- Rh (P63/mmc), dilute Sc solute: ML-DFT-r2SCAN dissolution energy from the elemental solute -2.36 eV
- monoclinic Al<sub>2</sub>N<sub>3</sub>Y (Cm), C<sub>N</sub> defect: ML-r2SCAN with HSE06 band edges (remark: further charges may be stable) acceptor ionization energy (0/-1) 1.45 eV
- NiHCl homobilayer: ML-r2SCAN+rVV10 (remark: this method failed a lab check) reversible work of separation per unit interface area 0.248 J m⁻²
- tetragonal Cu<sub>2</sub>GeLiPSe<sub>7</sub>Zn (I-4), at a temperature of 300 K: ML-DFT-r2SCAN monoisotopic lattice thermal conductivity 2.70 W/(m K)
- triclinic AlCd<sub>10</sub>O<sub>50</sub>Si<sub>10</sub>Ti<sub>8</sub>V (P-1): ML-DFT-r2SCAN average electron effective mass 7.1 m_e
- cubic Ir (Fm-3m), single germanium impurity atom: ML-DFT-r2SCAN dissolution energy from the elemental solute 0.46 eV
- LaSc3O6 (Ia-3), La migration by the interstitial mechanism, charge: 3, path: the easiest: ML-r2SCAN on a learned potential's paths activation energy for migration 0.92 eV
- Fm-3m Pt(111) on Cmc21 Zn2PN3(100): ML-r2SCAN+rVV10 with HSE06 band edges (remark: this method failed a lab check) Schottky barrier Φ<sub>n</sub> 2.47 eV